Please note that all values here are machine-learned estimates of the indicated method's results, not actual calculations or measurements. Some random noise has been added.

In estimated r2SCAN+rVV10, the relaxed interfacial work of separation associated with Pt3Sn(111) deposited over 5.6e14 atoms/cm² of H on fluorite-type CaF2(111) (remark: this method failed a lab check: a work of adhesion's change between two substrates) is 0.43 J/m².
Within the estimated r2SCAN approximation, the impurity-modified work of separation for the Fe(110)/Pd-ended PdCoO2(0001) (delafossite structure) junction incorporating P impurities at 2.9e14 cm⁻² (remark: not checked against measurements) takes the value 3.84 J/m2.
Estimated film-substrate work of separation (including relaxation, with the impurity remaining on the surface where it is more stable) for Si3N4(10-10) (β-silicon nitride structure) coated with Ru(0001), with 5.7e14 H atoms per square centimetre at the boundary (remark: this method failed its lab check) (estimated r2SCAN+rVV10): 1.6 J/m².
Estimated interfacial work of separation for Ta(110) on tetragonal zirconia-type HfO2(001) with a sheet density of 9.2e14 C atoms per cm² between them (remark: this method failed a lab check: a work of adhesion's change between two substrates) (estimated r2SCAN+rVV10): 1.56 J/m2.
We consider an overlayer of Mg(0001) on YOF(0001) (rhombohedral oxyfluoride structure) with 1.2e15 S atoms per square centimetre at the buried interface (remark: not checked against measurements), for which the estimated r2SCAN impurity-modified work of separation is 0.1 J/m².
In the case of the Sn(100)/lithium niobate-type LiTaO3(11-20) interface with O at an areal density of 2.5 nm^-2 (remark: this method failed a lab check: a work of adhesion's change between two substrates), the relaxed interfacial work of separation from estimated r2SCAN+rVV10 is 1.00 J/m2.
Result for the Mo(110)-on-B-ended TiB2(0001) (aluminium diboride structure) interface carrying 6.3 atoms of S per square nanometre (remark: this method has passed no lab check, and failed one on pairs that react), estimated r2SCAN+rVV10 level, relaxed work of separation: about 1.52 J/m².
With exchange and correlation described by estimated r2SCAN, the relaxed film-substrate work of separation for the Ta(110)/HfO2(001) (baddeleyite structure) interface with O at 2.5 atoms per nm² (remark: not checked against measurements) is 1.9 J/m².
Estimated r2SCAN+rVV10 puts the relaxed work of adhesion for Sn(100) on MoB(110) (α-MoB structure) with O at a dose of 1.1e15 cm^-2 trapped beneath the film (remark: this method has passed no lab check, and failed one on pairs that react) at 0.76 J/m2.
